Neural-network predictions (not first-principles results)

crystal, method, remark, result
"junction between ZnSe and ZnS1−xTex (x = 0.3125), (001) orientation, at the in-plane lattice constant of GaP", ML-HSE06 with spin–orbit coupling, this method failed a lab check, band offset VBM(ZnSe) − VBM(ZnS0.6875Te0.3125) -0.4 eV
"junction between InxAl1−xAs (x = 0.625) and In0.1875Al0.0625Ga0.75As0.5Sb0.5, (001) orientation, at the in-plane lattice constant of InP", ML-HSE06 with spin–orbit coupling, this method failed a lab check, band offset VBM(In0.625Al0.375As) − VBM(In0.1875Al0.0625Ga0.75As0.5Sb0.5) -0.6 eV
In0.125Al0.875N/In0.375Ga0.625N on GaN(10−10), ML-HSE06 with spin–orbit coupling, this method failed a lab check, band offset VBM(In0.125Al0.875N) − VBM(In0.375Ga0.625N) -0.8 eV
Ge0.90625Sn0.09375/Si0.3125Ge0.6875 on GaAs(110), ML-HSE06 with spin–orbit coupling, this method failed a lab check, band offset VBM(Ge0.90625Sn0.09375) − VBM(Si0.3125Ge0.6875) 0.4 eV
"junction between Al0.5Ga0.5As0.125P0.875 and Al0.0625Ga0.9375As0.25P0.75, (001) orientation, at the in-plane lattice constant of Al0.3125Ga0.6875As", ML-HSE06 with spin–orbit coupling, this method failed a lab check, band offset VBM(Al0.5Ga0.5As0.125P0.875) − VBM(Al0.0625Ga0.9375As0.25P0.75) -0.3 eV
"junction between MgS and In0.3125Ga0.6875As0.75P0.25, (110) orientation, at the in-plane lattice constant of ZnS0.9375Te0.0625", ML-HSE06 with spin–orbit coupling, this method failed a lab check, band offset VBM(MgS) − VBM(In0.3125Ga0.6875As0.75P0.25) -2.5 eV
"junction between InxGa1−xP (x = 0.875) and GaAs1−xPx (x = 0.875), (110) orientation, at the in-plane lattice constant of GaAs", ML-HSE06 with spin–orbit coupling, this method failed a lab check, band offset VBM(In0.875Ga0.125P) − VBM(GaAs0.125P0.875) 0.0 eV
"junction between Hg0.625Mg0.375S0.8125Se0.1875 and MgSe1−xTex (x = 0.1875), (001) orientation, at the in-plane lattice constant of Zn0.375Cd0.625Se", ML-HSE06 with spin–orbit coupling, this method failed a lab check, band offset VBM(Hg0.625Mg0.375S0.8125Se0.1875) − VBM(MgSe0.8125Te0.1875) 0.0 eV
"junction between InxAl1−xSb (x = 0.1875) and AlxGa1−xSb (x = 0.5), (001) orientation, at the in-plane lattice constant of InAs0.5625Sb0.4375", ML-HSE06 with spin–orbit coupling, this method failed a lab check, band offset VBM(In0.1875Al0.8125Sb) − VBM(Al0.5Ga0.5Sb) -0.2 eV
"junction between AlxGa1−xN (x = 0.9375) and In0.0625Al0.75Ga0.1875N, (0001) orientation, at the in-plane lattice constant of Al0.75Ga0.25N", ML-HSE06 with spin–orbit coupling, this method failed a lab check, band offset VBM(Al0.9375Ga0.0625N) − VBM(In0.0625Al0.75Ga0.1875N) -0.2 eV
"junction between Al0.375Ga0.625As0.375P0.625 and AlxGa1−xP (x = 0.5625), (001) orientation, at the in-plane lattice constant of GaAs", ML-HSE06 with spin–orbit coupling, this method failed a lab check, band offset VBM(Al0.375Ga0.625As0.375P0.625) − VBM(Al0.5625Ga0.4375P) 0.2 eV
"junction between InxGa1−xAs (x = 0.3125) and Al0.4375Ga0.5625As0.9375Sb0.0625, (001) orientation, at the in-plane lattice constant of GaAs0.625Sb0.375", ML-HSE06 with spin–orbit coupling, this method failed a lab check, band offset VBM(In0.3125Ga0.6875As) − VBM(Al0.4375Ga0.5625As0.9375Sb0.0625) 0.1 eV